# Estimates from a network trained on simulations for real and hypothetical materials (not first-principles results)

Ba8Ge7O24Zr (#107), oxygen vacancy hopping, ion charge: -2, path: the easiest by ML-r²SCAN on a learned potential's paths => migration energy barrier 0.81 eV
MgO3Se (#62), magnesium vacancy hopping, ion charge: 2, path: the easiest by ML-r²SCAN on a learned potential's paths => migration energy barrier 1.99 eV
La3ScO6 (R-3), O migration by the vacancy mechanism, charge: -2, path: the easiest by ML-HSE06 on a learned potential's paths => migration energy barrier 0.66 eV
GdLa7O12 (#24), oxygen vacancy hopping, ion charge: -2, path: the easiest by ML-r²SCAN on a learned potential's paths => migration energy barrier 0.80 eV
Ir2CoSb (I4/mmm), Ir migration by the vacancy mechanism, path: the easiest by ML-r²SCAN on a learned potential's paths => migration energy barrier 2.40 eV
SiY2 (#12), silicon vacancy hopping, path: the easiest by ML-r²SCAN on a learned potential's paths => migration energy barrier 1.68 eV
Mg8Te7Se (F-43m), Mg migration by the interstitial mechanism, charge: 2, path: the easiest by ML-r²SCAN+rVV10 on a learned potential's paths => migration energy barrier 0.79 eV
Ag2MgSnTe4 (#121), silver vacancy hopping, ion charge: 1, path: the easiest by ML-HSE06 on a learned potential's paths => migration energy barrier 0.69 eV
TiPbO4 (I-4m2), Ti migration by the interstitial mechanism, charge: 4, path: the easiest by ML-HSE06 on a learned potential's paths => migration energy barrier 1.66 eV
Sr16Si17N34 (F-43m), Sr migration by the vacancy mechanism, path: the easiest by ML-r²SCAN on a learned potential's paths => migration energy barrier 1.94 eV
Mo4Na4O16Pu (#88), plutonium vacancy hopping, ion charge: 2, path: the easiest by ML-HSE06 on a learned potential's paths => migration energy barrier 2.47 eV
Hf4O3Se9Zn4 (#4), oxygen vacancy hopping, ion charge: -2, path: the easiest by ML-r²SCAN on a learned potential's paths => migration energy barrier 1.73 eV